Machine-learning estimates, not calculations

When cubic TbNiSb(110) on cubic CdTe(110) is calculated with ML-estimated r²SCAN+rVV10, the work per unit area to separate the interface into two free surfaces is 1.35 J m-2.
We ran ML-estimated r²SCAN+rVV10 on cubic VRh$_3$(100) on hexagonal MoS$_2$(0001) (remark: this method failed a lab check: work of separation) and found that its work per unit area to separate the interface into two free surfaces is 2 J m-2.
When cubic Au(100) on tetragonal ZnGeAs$_2$(100) is calculated with ML-estimated r²SCAN+rVV10 (remark: this method failed a lab check: work of separation), the work per unit area to separate the interface into two free surfaces is 1.47 J m-2.
When tetragonal HfO$_2$(100) on rhombohedral RbDyS$_2$(10$\bar{1}$4) is calculated with ML-estimated r²SCAN+rVV10, the work per unit area to separate the interface into two free surfaces is 1.01 J m-2.